Compound  Space group  Theory  Formation energy [eV per atom]
Sr2Au6P5  I4/mmm, no. 139  ML-PBEsol  -0.48
WMn9Co10  P-1, no. 2  ML-r2SCAN  -0.05